Machine-learning estimates, not calculations

a Rh₂P(110)/Ru₅Si₃(110) stack was studied in ML-estimated r2SCAN+rVV10, where its work of separation equals 4.35 J/m².